Output of a DFT surrogate (not first-principles results):

At the ML-r2SCAN level, VHF4 (space group P21/c) shows a high-frequency dielectric constant of 2.38. At the ML-r2SCAN level, NiCo12O19 (space group P63mc) shows a high-frequency dielectric constant of 8.1. According to ML-r²SCAN and HSE06, Tl2CuF4 (space group Cmce) has a high-frequency dielectric constant of 3.28. According to ML-HSE06, cobalt sulfate (space group C2/m) has a high-frequency dielectric constant of 2.88. According to ML-HSE06, Mg2Bi2O5 (space group P-1) has a high-frequency dielectric constant of 4.38. At the ML-r²SCAN and HSE06 level, Ag3In2AlO6 (space group C2/m) shows a high-frequency dielectric constant of 4.68. According to ML-r2SCAN, MgAlReO3N (space group P-4m2) has an optical dielectric constant calculated with r2SCAN of 5.38. According to ML-r²SCANh, InAl2P3 (space group Cc) has a high-frequency dielectric constant of 7.81.